A fitted model's guesses for real and hypothetical materials (not first-principles results)

1. amorphous IZO (Zn:In = 86:14): ML-r²SCAN (remark: a learned potential made the glass) ε(0) 12.8
2. fcc Pd, isolated Ag solute atom: ML-r²SCAN ΔH_sol (elemental solute reference) -0.01 eV
3. tetragonal PtS(101) with a monoclinic XeF3(10-1) overlayer: ML-r2SCAN+rVV10 with HSE06 band edges VBO (XeF3 relative to PtS) -2.08 eV
4. amorphous silicon-antimony-tellurium-selenium (35 at.% Si, 20 at.% Sb, 9 at.% Te and 36 at.% Se): ML-r2SCAN+rVV10 (remark: a learned potential made the glass) mass density ρ_m 4.10 g/cm^3
5. AgCr3LuTe2Se9 (#176), absolute temperature 300 K: ML-r2SCAN+rVV10 k_L (no isotope scattering) 1.13 W/(m K)
6. a-Al2O3 with a crystalline V3AlN4 overlayer: ML-r²SCAN (remark: a learned potential made the glass) rigid work of separation 1.42 J m-2
7. Th7ZrO16 (P1): ML-r²SCAN (remark: without LO-TO splitting) ω_max(Γ) 632 cm⁻¹
8. Sc3YO6 (#11), Cl substituting for O (Cl_{O}): ML-r2SCAN with HSE06 band edges (remark: further charges may be stable) trap level E_t − E_v (+/0) 4.21 eV
9. Ir3Fe2B2 (#3): ML-r²SCAN G-modulus 84 GPa
10. SnCa12Ba3O2 (#225), neutral O vacancy (V_{O}), oxygen chemical potential at its upper limit: ML-r²SCAN formation energy E_f 6.44 eV
11. LaScO3(010) (orthorhombic perovskite type) with a Ce(001) overlayer: ML-r2SCAN+rVV10 (remark: this method failed a lab check) W_sep 2.13 J m-2
12. RaSr2AlO4F (I4/mcm), Ti on Al's site: ML-HSE06 (remark: further charges may be stable) trap level E_t − E_v (+/0) 4.18 eV
13. InTm3 (#194): ML-r²SCAN formation energy per atom -0.33 eV per atom
14. Mn9Co4O26 (#61): ML-HSE06 formation energy per atom -1.51 eV per atom
15. SiSb7Pt16 (#5): ML-r2SCAN+rVV10 G-modulus 42.0 GPa
16. SiO2/HfO2 (amorphous, oxide dipole layer with Sr/B = 75/25): ML-r²SCAN (remark: a learned potential made the glass; this method failed a lab check; the HfO2 is largely crystalline) threshold-voltage change (ΔV_TH) -0.986 V
17. CoAl/CdZnTe2(001) stack: ML-r2SCAN with HSE06 band edges (remark: this method failed a lab check) n-type SBH 0.72 eV
18. AuAgF7 (#62): ML-r2SCAN0 formation energy per atom -1.15 eV per atom
19. Tb8Ba4CN3 (#189): ML-r²SCAN formation energy per atom -0.65 eV per atom
20. Zn3BeSr4As4H4 (#2): ML-r²SCAN hole effective mass 0.58 m0
21. AlHf3P8 (#2): ML-r2SCAN, quasi-harmonic to first order direction-averaged linear expansion coefficient α_L(300 K) computed with the r2SCAN functional 8.4 ×10⁻⁶ K⁻¹
22. amorphous tantalum-tellurium-selenium (8 at.% Ta, 52 at.% Te and 40 at.% Se): ML-r2SCAN+rVV10 (remark: a learned potential made the glass) Young modulus 19.0 GPa
23. ordered CuAlSe0.5S1.5 (#5), Mg substituting for Cu (Mg_{Cu}): ML-HSE06 (remark: further charges may be stable) trap level E_t − E_v (+/0) 2.71 eV
24. tetragonal SnO2(100) with a rosiaite-type PbSb2O6(11-20) overlayer: ML-r2SCAN+rVV10 with HSE06 band edges VBO (PbSb2O6 relative to SnO2) 1.20 eV
25. PdZn on CdZnTe2(001): ML-r2SCAN with HSE06 band edges (remark: this method failed a lab check) n-type SBH 0.63 eV
26. amorphous germanium-tellurium-sulfur (23 at.% Ge, 18 at.% Te and 59 at.% S): ML-r2SCAN+D3 (remark: a learned potential made the glass) energy of formation -0.15 eV per atom
27. amorphous Si-Al-Ta-O (cation ratio Si:Al:Ta = 55:32:13): ML-r²SCAN (remark: a learned potential made the glass) estimated E_g including tail states 3.92 eV
28. Pd3Ta2Si5(010) surface (#15): ML-r²SCAN workfunction 4.63 eV
29. BaSb2P4O16(01-12) surface (#148): ML-r²SCAN surface formation energy 0.98 J m-2
30. ordered Rb0.5K0.5FeSe2(010) surface (#5): ML-r2SCAN+rVV10 ionization potential 4.68 eV
31. a-SiO2 with a crystalline Hf3TaN4 overlayer: ML-r²SCAN (remark: a learned potential made the glass; this method failed a lab check) eWF 4.79 eV
32. Co3MgBa3(001) surface (#63): ML-r²SCAN surface formation energy 0.37 J m-2